Within ML-r2SCAN+U and HSE06, YAuSO₆ in C2 is found to have a static εr of 10.0.
Li₅CrO₄ in P2/m was studied in ML-r2SCAN+U+rVV10 and HSE06, where its static εr equals 9.8.
CdPdTeO₆ in P312 was studied in ML-r²SCAN, where its static εr equals 10.9.
Within ML-r2SCAN and r2SCAN+rVV10, SeO₃ in C2/m is found to have a static εr of 5.98.